{"formula": "Hf3Te2(001) [I4/mmm]/BeS(110) [F-43m]", "xc": "ML-r²SCAN+rVV10", "remark": "this method failed a lab check", "work of separation [J/m²]": 0.24}
{"formula": "monoclinic Na6MgMnH10 (100) surface", "sg": "P2_1", "case": "from the bulk band edges", "xc": "ML-DFT-r2SCAN", "ionization energy [eV]": 3.11}
{"formula": "orthorhombic DyHf4Hg5", "sg": "Cmmm", "xc": "ML-DFT-r2SCAN", "plasma energy in r2SCAN [eV]": 3.60}
{"formula": "rhombohedral Be12CON6", "sg": "R-3", "xc": "ML-DFT-HSE06", "electronic permittivity": 4.42}